## Ba3Si4P6 (P2_1/m, no. 11)
ML-DFT (r2SCAN) results
reflectance in the transparent region below the gap: 0.242

## BiCa2AsO6 (Cmc2_1, no. 36)
ML-DFT (r2SCAN) results
predicted smallest direct gap including spin–orbit coupling (SOC): 3.47 eV

## cesium indium chloride (Cs2InCl5) (Pnma, no. 62)
ML-r²SCAN+rVV10 and r²SCAN results
intensity of the strongest infrared line: 163 km/mol

## MgSi2B2 (P-3m1, no. 164)
ML-DFT (r2SCAN) results
small-sphere absorption in water over the 700–1350 nm range: 2.12 μm²/μm³

## yttrium tin selenide (Y7Sn2Se7) (P4/mmm, no. 123)
ML-DFT (r2SCAN) results
net spin moment: 0.000 Bohr magnetons per atom

## C12H13N3O (P-1, no. 2), calculated at 300 K
ML-DFT (r2SCAN) results
phonon thermal conductivity parallel to c: 2.16 W/m-K

## HfBP2SeS6 (Fdd2, no. 43)
ML-DD-r²SCANH results
minimum direct energy gap less the fundamental gap with the dielectric-dependent hybrid DD-r²SCANH: 0.041 eV

## Zr4TiCu2BAsN10 (P3)
ML-DFT (r2SCAN) results
non-SOC r2SCAN band gap: 0.92 eV

## lithium rhodium sulfide (LiRhS2) (P2_12_12, no. 18)
ML-DFT (r2SCAN) results
non-SOC r2SCAN band gap: 1.02 eV

## Sr-Y-Cu compound Sr2Y2Cu (C2/m, no. 12)
ML-DFT (r2SCAN) results
predicted band gap with SOC: 0.00 eV

## Ba-Pt-Cu compound BaPtCu2 (R-3m, no. 166)
ML-DFT (r2SCAN) results
interband imaginary permittivity ε″ at 1 eV: 15.8

## sodium plutonium nitride (Na2PuN3) (C2/m, no. 12)
ML-DFT (r2SCAN) results
DFT+SOC formation energy: -0.74 eV per atom